Machine-learning estimates for real and hypothetical materials (not simulated directly):

Formula	Symmetry	System	Method	Remark	Result
Hf4PtGa3	Pmm2	(132) surface	ML-r2SCAN	-	E_surf 1.8 J/m²
O-terminated diamond (110) covered by LaC2	-	-	ML-r2SCAN	-	interfacial energy -1.8 J/m²
Hf3Ge gate electrode on a-Al2O3	-	-	ML-r2SCAN	a learned potential made the glass; this method failed a lab check	effective metal work function 3.7 eV
AcSnGe	Cmmm	(130) surface	ML-r2SCAN	-	E_surf 0.6 J/m²
RbScVCl6	P-31c	-	ML-r²SCAN+U+rVV10	-	hole effective mass 41 m0
Hf7ZrO16	C2/c	300 K	ML-r2SCAN	-	lattice thermal conductivity κ_l in the absence of isotopic disorder 9 W/(m K)
amorphous Hf72Sc25Zr3 oxynitride with 6% N	-	-	ML-r²SCAN+rVV10	a learned potential made the glass	formation energy E_f -3.6 eV per atom
Na10Cr2Cu3Ru3O20	P63	-	ML-HSE06, on the structure from r²SCAN	-	high-frequency dielectric constant ε_∞ 4.3
Na10Se4S	I4/m	300 K	ML-r²SCAN+rVV10	-	lattice thermal conductivity κ_l in the absence of isotopic disorder 2.6 W/(m K)
BaPtH3	I4/mmm	(001) surface	ML-r2SCAN	-	r²SCAN ΔE_ads(F) -1.2 eV
B-Si-O glass (cation ratio B:Si = 78:22)	-	-	ML-r²SCAN with HSE06's shift	a learned potential made the glass; this method failed a lab check	predicted band gap energy by the Tauc method 8.1 eV
Cu2SF	R-3m	-	ML-r2SCAN	-	predicted energy gap 0.0 eV